Estimates for ideal, clean interfaces

{"compound": "ε-Ni3N(10-11) on trigonal La2O3(01-11)", "method": "estimated r2SCAN+rVV10", "remark": "this method failed a lab check: work of separation", "work of separation per unit area [J m⁻²]": 1.5}
{"compound": "P6/mmm LaZn5(10-10) on Cmcm HfTe5(010)", "method": "estimated r2SCAN+rVV10", "work of separation per unit area [J m⁻²]": 1.3}